Surrogate-model predictions

MgAu(110) [Pm-3m] grown on FeSi(110) [P2₁3]; ML-predicted r²SCAN+rVV10 (remark: this method failed a lab check: work of separation); ideal work of separation: 2.49 J/m2
Sb₂Te(0001) [P-3m1] grown on Ca₄As₂O(001) [I4/mmm]; ML-predicted r²SCAN+rVV10 (remark: this method failed a lab check: work of separation); ideal work of separation: 0.45 J/m2
Ni₃Sn₄(100) [C2/m] grown on SrRuO₃(010) [Pnma]; ML-predicted r²SCAN+rVV10; ideal work of separation: 2.61 J/m2
NbAu₂(11-20) [P6/mmm] grown on SrTl(110) [Pm-3m]; ML-predicted r²SCAN+rVV10; ideal work of separation: 2.41 J/m2
HgF₂(100) [Fm-3m] grown on ScPdSb(100) [F-43m]; ML-predicted r²SCAN+rVV10; ideal work of separation: 2.68 J/m2
ZnTe(110) [F-43m] grown on MgGeAs₂(001) [I-42d]; ML-predicted r²SCAN+rVV10; ideal work of separation: 0.71 J/m2
CsCuO(110) [Cmcm] grown on CaI₂(0001) [P-3m1]; ML-predicted r²SCAN+rVV10; ideal work of separation: 0.16 J/m2
TbAs(100) [Fm-3m] grown on V₃B₄(110) [Immm]; ML-predicted r²SCAN+rVV10; ideal work of separation: 2.18 J/m2
Au(111) [Fm-3m] grown on BaCl₂(001) [Pnma]; ML-predicted r²SCAN+rVV10 (remark: this method failed a lab check: work of separation); ideal work of separation: 0.5 J/m2
P4/nmm Bi2OS2(001) on Pnnm InS(100); ML-predicted r²SCAN+rVV10; ideal work of separation: 0.25 J/m2
P6/mmm NbAu2(10-10) on P63/mmc Cd(10-10); ML-predicted r²SCAN+rVV10; ideal work of separation: 2.97 J/m2
Pb(001) coating on ScPO₄(100) (zircon type); ML-predicted r²SCAN+rVV10 (remark: this method failed a lab check: a work of adhesion's change between two substrates); ideal work of separation: 0.37 J/m2
PdCoO₂(0001) [R-3m] grown on Cd₂GeAs₄(100) [Pnma]; ML-predicted r²SCAN+rVV10 (remark: this method failed a lab check: work of separation); ideal work of separation: 3.04 J/m2
Cmcm YGe(111) on P63/mmc MoSe2(0001); ML-predicted r²SCAN+rVV10 (remark: this method failed a lab check: work of separation); ideal work of separation: 0.57 J/m2
CoSi₂(111) [Fm-3m] grown on YGa₂(0001) [P6/mmm]; ML-predicted r²SCAN+rVV10; ideal work of separation: 2.8 J/m2
Sr₂Ge(010) [Pnma] grown on RuGa₂(001) [Fddd]; ML-predicted r²SCAN+rVV10; ideal work of separation: 1.98 J/m2
YSb(100) [Fm-3m] grown on Ti₂AlN(10-10) [P6₃/mmc]; ML-predicted r²SCAN+rVV10; ideal work of separation: 1.15 J/m2
Au(111) [Fm-3m] grown on CaCl₂(100) [Pnnm]; ML-predicted r²SCAN+rVV10 (remark: this method failed a lab check: work of separation); ideal work of separation: 0.33 J/m2
TaN(10-10) [P-6m2] grown on ZrGe(001) [Pnma]; ML-predicted r²SCAN+rVV10; ideal work of separation: 1.58 J/m2
Os(0001) [P6₃/mmc] grown on ZrTe(11-20) [P-6m2]; ML-predicted r²SCAN+rVV10; ideal work of separation: 2.92 J/m2
Zn₂SnO₄(010) [Imma] [spinel (110)] grown on AlInAs₂(100) [P-4m2] [zincblende (110)]; ML-predicted r²SCAN+rVV10; ideal work of separation: 2.37 J/m2
Sc₄C₃(110) [I-43d] grown on Cs₂GeF₆(110) [Fm-3m]; ML-predicted r²SCAN+rVV10; ideal work of separation: 0.91 J/m2
Hf(10-11) [P6₃/mmc] grown on Au(110) [Fm-3m]; ML-predicted r²SCAN+rVV10; ideal work of separation: 4.23 J/m2
R-3 La4Ti3O12(0001) on Pmc21 AlInN2(010) [wurtzite (10-10)]; ML-predicted r²SCAN+rVV10; ideal work of separation: 1.3 J/m2
FePt(101) [P4/mmm] grown on ZnSiO₃(100) [C2/c]; ML-predicted r²SCAN+rVV10 (remark: this method failed a lab check: work of separation); ideal work of separation: 1.12 J/m2
LaRh(001) [Cmcm] grown on Ru₅Si₃(110) [Pbam]; ML-predicted r²SCAN+rVV10; ideal work of separation: 3.36 J/m2
NbPd₃(112) [I4/mmm] grown on Ta₂N(10-10) [P-31m]; ML-predicted r²SCAN+rVV10; ideal work of separation: 4.43 J/m2
P63/mmc Ti2InN(0001) on C2/m Nb6C5(021); ML-predicted r²SCAN+rVV10; ideal work of separation: 3.86 J/m2
Pm(0001) [P6₃/mmc] grown on Mo₃B₂(110) [P4/mbm]; ML-predicted r²SCAN+rVV10; ideal work of separation: 3.84 J/m2
Im-3m W(110) on P6/mmm MgB2(10-11); ML-predicted r²SCAN+rVV10; ideal work of separation: 4.4 J/m2
FePt(001) [P4/mmm] grown on TiO₂(112) [I4₁/amd]; ML-predicted r²SCAN+rVV10 (remark: this method failed a lab check: work of separation); ideal work of separation: 1.9 J/m2
P63/mmc SrAgP(0001) on Fm-3m GeTe(111); ML-predicted r²SCAN+rVV10; ideal work of separation: 1.51 J/m2